Surrogate-model predictions

ML-predicted HSE06 predicts that a complex of copper in an interstitial position and a substitutional iron impurity at the hafnium site in m-HfO$_2$ (remark: shallow levels aren't counted) has a transition level above valence band (-1/-3) of 5.38 eV.